# Machine-learning estimates (not calculations)

| formula | space group | system | theory | remark | result |
|---|---|---|---|---|---|
| interface of SiGe (21.875% Ge) with Ge grown on Si0.59375Ge0.40625(001) | - | - | ML-HSE06+SOC | this method failed a lab check | conduction band lineup (Ge measured from Si0.78125Ge0.21875) 0.47 eV |
| cubic RbI (100)/cubic ZnGa2O4 (100) heterostructure | - | - | ML-r2SCAN+rVV10 with HSE06 band edges | - | valence band lineup (RbI measured from ZnGa2O4) 1.59 eV |
| Ag(001) on SrSnO3(001) (orthorhombic perovskite structure) | - | - | ML-r2SCAN+rVV10 with HSE06 band edges | - | barrier height ΦBn 0.44 eV |
| Cs3PrBrF5 | Pnma | - | ML-r²SCAN | without LO-TO splitting | ω_max(Γ) 397 cm⁻¹ |
| crystalline W3Zr gate on amorphous HfSiO4, with 2 O/nm² at the interface | - | - | ML-r²SCAN | a learned potential made the glass; this method failed a lab check | effective metal work function 4.21 eV |
| amorphous SiO2/HfO2 gate stack with 75% Ga–25% Eu oxide dipole layer | - | - | ML-r²SCAN | a learned potential made the glass; this method failed a lab check; the HfO2 is largely crystalline | ΔVth -0.046 V |
| Sb (0001) deposited on Sc2Si2O7 (110) | - | - | ML-r2SCAN+rVV10 | this method failed a lab check | interfacial work of separation 0.28 J m-2 |
| orthorhombic ordered SnSe0.5S1.5 | Pmn2_1 | temperature: 300 | ML-r2SCAN+rVV10 | - | r2SCAN-BTE orientationally averaged lattice thermal conductivity at 300 K in the isotopically pure limit 8.1 W/m·K |
| non-crystalline La0.54Si0.42Ti0.04O1.73 | - | - | ML-HSE06 | a learned potential made the glass | estimated Eg including tail states 5.36 eV |
| tetragonal CdIn2GeAs4 | I-42m | lithium-on-cadmium substitution (LiCd) | ML-HSE06 | further charges may be stable | (0/-) defect level above the top of the valence band 0.01 eV |
| BL Ta3SeI7 | - | - | ML-r2SCAN+rVV10 | this method failed a lab check | work of adhesion 0.264 J m-2 |
| triclinic ordered Li0.5Na0.5P3 | P1 | - | ML-HSE06 | - | estimated Eg 1.98 eV |
| non-crystalline In0.7Ga0.2Hf0.1O1.55 | - | - | ML-r2SCAN+rVV10 | a learned potential made the glass | E_form -2.05 eV per atom |
| W10Ge2C9 | P-6m2 | - | ML-r²SCAN | - | intraband plasma frequency 3.53 eV |
| orthorhombic Er3Rh3Ga8 | Immm | - | ML-r²SCAN | - | bulk modulus B0 112 GPa |
| tetragonal La8InAgAu | P4/mnc | - | ML-r²SCAN | - | intraband plasma frequency 2.69 eV |